Learned estimates of DFT results for possibly hypothetical materials (not calculations)

ZrIr2 on GaP(001); ML-DFT-r2SCAN; interface energy E_int 0.61 J m⁻²
MoNi4/ZnTe(110) metal-semiconductor junction; ML-DFT-r2SCAN; interface energy E_int 1.25 J m⁻²
Y3Si5 on CdTe(110); ML-DFT-r2SCAN; interface energy E_int -0.09 J m⁻²
IrGa on diamond(001); ML-DFT-r2SCAN; interface energy E_int 3.66 J m⁻²
PtIn2/Ge(110) metal-semiconductor junction; ML-DFT-r2SCAN; interface energy E_int 0.83 J m⁻²
TaIr/diamond(110) metal-semiconductor junction; ML-DFT-r2SCAN; interface energy E_int 4.11 J m⁻²
SrGe/O-terminated diamond(110) metal-semiconductor junction; ML-DFT-r2SCAN; interface energy E_int -1.38 J m⁻²
NbC/AlGaSb2(001) metal-semiconductor junction; ML-DFT-r2SCAN; interface energy E_int 1.14 J m⁻²
TiN on InAlP2(110); ML-DFT-r2SCAN; interface energy E_int 1.76 J m⁻²
ZrMo2 on CdTe(001); ML-DFT-r2SCAN; interface energy E_int 0.57 J m⁻²
Ni2B/Si(110) metal-semiconductor junction, with B segregated at the interface; ML-DFT-r2SCAN; interface energy E_int 0.41 J m⁻²
Er5Si3 on Ga2AsP(001); ML-DFT-r2SCAN; interface energy E_int -0.97 J m⁻²
Y5Si3/ZnO(10-10) metal-semiconductor junction; ML-DFT-r2SCAN; interface energy E_int -3.86 J m⁻²
BaSi6 on Si(111), with segregated B; ML-DFT-r2SCAN; interface energy E_int 0.26 J m⁻²
Ca/GaSb(110) metal-semiconductor junction; ML-DFT-r2SCAN; interface energy E_int -2.90 J m⁻²
YRh/ZnO(10-10) metal-semiconductor junction; ML-DFT-r2SCAN; interface energy E_int -2.55 J m⁻²